Machine-learning estimates, not calculations

crystal & method & work of interfacial separation [J/m^2] \\
\hline
HoTe(100) deposited on YGe(001) & ML-predicted r2SCAN+rVV10 & 1.11 \\